# Learned estimates of DFT results for possibly hypothetical materials

ML-r2SCAN meta-GGA predicts that cubic Sr₄Sb₆O₁₉ (I23) has a widest phonon gap of 29 cm-1.
ML-r²SCAN+rVV10 predicts that Cs2AgSb (Cmcm) (at 300 K) has a tunnelling percent of conductivity of 12.7.
ML-r2SCAN meta-GGA gives tetragonal NaCo₉Si₄ (I4/mcm) a cohesive energy of 4.67 eV/atom.
ML-r2SCAN meta-GGA predicts that monoclinic Cu₂Pd₂Ge (C2/m) has a permittivity at 633 nm (ε2) of 13.6.